Estimates, from a fitted model

compound | ML-estimated E_g [eV]
Y2CaSe4: 2.38
Pr0.2La1.8Pb4O7: 2.79
GeAsCuSe: 0.92
ZnInO2: 2.29
InSbAgSe3: 1.26
SeSn2S (Fm-3m, cubic): 0.54
Zn0.03In0.97Te0.03As0.97: 0.56
Ba4Sb3S8F: 2.05
Cu0.55Au0.38Ag0.02InTe2 (I-42d, tetragonal): 0.73
Ca4NdB2.99N0.01O10: 6.10
Nb2MnSe2S4 (C2/m, monoclinic): 0.79
S0.98Se0.02: 2.63
Cd0.95Ba0.05Se: 1.84
Ti2Nd2S7: 0.82
CaZnS0.9Se0.1O: 3.74
SnH8N2F4: 5.06
BaCo0.2Mg0.8BiF: 0.42
HoMnH5CO7: 4.50
Mn3B2S6: 2.53
H4Pb3C3.76Pd0.24Br4O4: 3.21
NbBaCsBr8: 2.42
Y0.263Fe2.367Si0.18O4 (Fd-3m): 1.99
Nd4BrCl3O4: 4.84
Sn2SbSSeI3: 1.56
Nd2K2Sb2S9: 2.06
Rb3LiSr2Se5: 2.36
Sn0.6Mn0.4O2: 2.20
Al0.96Ga0.04N: 5.93
GdIn2.96Se0.04S6: 1.18
In2FeS3.91Se0.09: 1.40
Sn0.85Ge0.15Se: 0.86
PdCs2I4 (P4/mmm, tetragonal): 1.49